Surrogate-model predictions

rock-salt MgO, hafnium on the magnesium site beside carbon on the oxygen site | ML-HSE06 | reaction energy gain for C_O(-2) + Hf_Mg(+2) → C_O–Hf_Mg(0) 3.09 eV
cuprite Cu2O, V_O vacancy beside a Ca atom occupying a Cu site | ML-predicted HSE06 | binding energy (positive if they attract) (between neutral defects) 0.07 eV
tetragonal SrTiO3, complex of O at a Ti site and a Ni_i interstitial | ML-HSE06 (remark: shallow levels aren't counted) | 0/-1 level, VBM-referenced 2.69 eV
YF3 in Pnma, S_F-V_F pair with charge -2, orthorhombic | estimated HSE06 | kinetic barrier to long-range diffusion 2.29 eV